Surrogate-model predictions

{"compound": "monoclinic HfO2", "system": "As on O's site next to Lu on Hf's site", "method": "estimated HSE06", "binding energy when E_F lies at the conduction band's bottom [eV]": -0.22}
{"compound": "β-Ga2O3", "system": "iron replacing a gallium atom paired with tellurium replacing an oxygen atom", "method": "ML-HSE06", "binding energy (positive if they attract) (Fe_Ga(-1) + Te_O(0) → Fe_Ga–Te_O(-1)) [eV]": 0.33}
{"compound": "wurtzite GaN", "space_group": "P63mc", "system": "O on N's site next to interstitial Li", "method": "estimated HSE06", "pair binding energy at total charge 0 [eV]": -0.33}